Surrogate-model predictions

{"compound": "cubic zinc(II) selenide", "system": "pair made of arsenic on the selenium site and chlorine at an interstitial site", "method": "estimated HSE06", "pairing energy (neutral pair from neutral constituents, isolated defects minus complex) [eV]": 1.17}
{"compound": "baddeleyite-type hafnium dioxide", "system": "pair made of cadmium on the hafnium site and molybdenum on the hafnium site", "method": "estimated HSE06", "remark": "shallow levels aren't counted", "transition level ε(-/2-) measured from the VBM [eV]": 3.75}
{"compound": "ZB gallium(III) arsenide", "system": "pair made of hafnium on the gallium site and tellurium on the arsenic site", "method": "ML-predicted HSE06", "pairing energy (neutral pair from neutral constituents, isolated defects minus complex) [eV]": -0.08}
{"compound": "quartz (silicon dioxide)", "space_group": "#154", "system": "pair made of germanium on the silicon site and phosphorus on the oxygen site", "method": "ML-predicted HSE06", "pairing energy (p-type limit, EF = Ev, isolated defects minus complex) [eV]": 2.19}
{"compound": "zinc-blende AlAs", "space_group": "F-43m", "system": "Mg on Al's site next to interstitial Mn", "method": "ML-predicted HSE06", "pairing energy (neutral pair from neutral constituents, isolated defects minus complex) [eV]": 2.1}
{"compound": "carbon", "space_group": "#227", "system": "pair made of substitutional gold and sodium at an interstitial site", "method": "ML-HSE06", "pairing energy (Au_C (q = -2) + Na_i (q = +1) ⇌ (Au_C–Na_i) (q = -1), isolated defects minus complex) [eV]": 3.78}
{"compound": "ZnO", "space_group": "P63mc", "system": "Ti migration by the interstitial mechanism, wurtzite, charge +4", "method": "ML-predicted r2SCAN", "migration barrier [eV]": 1.47}
{"compound": "WSe2", "space_group": "P63/mmc", "system": "Ti migration by the interstitial mechanism, bulk 2H, charge +2", "method": "ML-predicted r2SCAN", "migration barrier [eV]": 1.44}
{"compound": "Si2N2O", "space_group": "Cmc21", "system": "C on Si's site next to Ca on Si's site", "method": "estimated HSE06", "pairing energy (C_Si (q = +1) + Ca_Si (q = +1) ⇌ (C_Si–Ca_Si) (q = +2), isolated defects minus complex) [eV]": 1.12}
{"compound": "4H-silicon carbide", "space_group": "#186", "system": "pair made of chlorine on the carbon site and oxygen on the carbon site", "method": "ML-HSE06", "pairing energy (neutral pair from neutral constituents, isolated defects minus complex) [eV]": 1.25}
{"compound": "romarchite (stannous oxide)", "system": "pair made of magnesium on the tin site and nitrogen on the oxygen site", "method": "ML-predicted HSE06", "pairing energy (p-type limit, EF = Ev, isolated defects minus complex) [eV]": 0.11}
{"compound": "cubic cerium(IV) oxide", "system": "pair made of selenium on the oxygen site and zinc on the cerium site", "method": "surrogate HSE06", "remark": "shallow levels aren't counted", "transition level ε(6+/4+) measured from the VBM [eV]": 0.48}
{"compound": "rock salt titanium monocarbide", "space_group": "#225", "system": "migration of the Cu_C–V_C pair", "method": "ML-predicted r2SCAN", "migration barrier [eV]": 4.09}
{"compound": "zinc-blende InP", "space_group": "F-43m", "system": "Ag on In's site next to Sn on In's site", "method": "ML-estimated HSE06", "pairing energy (EF = Ev + Eg/2, isolated defects minus complex) [eV]": 0.58}
{"compound": "wurtzite AlN", "space_group": "P63mc", "system": "Y on Al's site next to interstitial O", "method": "ML-estimated HSE06", "remark": "shallow levels aren't counted", "transition level ε(0/2-) measured from the VBM [eV]": 3.01}
{"compound": "zinc blende SiGe", "system": "pair made of arsenic on the silicon site and sodium at an interstitial site, an ordered alloy", "method": "estimated HSE06", "pairing energy (As_Si (q = +1) + Na_i (q = +1) + 2 e⁻ ⇌ (As_Si–Na_i) (q = 0), isolated defects minus complex) [eV]": 0.16}